Learned estimates of DFT results

We ran ML-r²SCAN with HSE06 band edges on the Pm_{Cd} defect in ordered CdSn₀.₅Ge₀.₅P₂ in I-4, #82 (growth conditions giving the lowest defect formation energy) (remark: further charges may be stable) and found that its defect formation energy at mid-gap is 1.68 eV.

When Ta₁₃.₇Si₁₁.₂Ge₆.₂O₆₈.₉ glass is calculated with ML-r²SCAN+rVV10 (remark: a learned potential made the glass), the formation energy is -2.75 eV per atom.

When non-crystalline FeCoSiP (atomic ratio Fe:Co:Si:P = 58:14:14:14) is calculated with ML-r2SCAN meta-GGA (remark: a learned potential made the glass), the formation energy is -0.15 eV per atom.

We ran ML-r2SCAN meta-GGA on ordered Mg₁.₅Hg₀.₅ZnAs₂ in P4₂mc, #105 and found that its bulk modulus K is 57 GPa.

When the V_{Cu}[0] defect in Cr₃AsCu in I4/mcm, #140 (under copper-rich conditions) is calculated with ML-r2SCAN meta-GGA, the formation energy is 0.85 eV.

We ran ML-r2SCAN meta-GGA on the Co₄Mn₃Ge (1 1 4) surface in I4/mmm, #139 and found that its vacuum work function is 4.48 eV.

We ran ML-r2SCAN meta-GGA on CsCl-type AgYb and found that its bare plasma frequency ωpl is 5.03 eV.

When the SnGa₂₄Si₅O₄₈ (1 0 1) surface in P2/m, #10 is calculated with ML-r2SCAN meta-GGA, the ionization energy is 8.10 eV.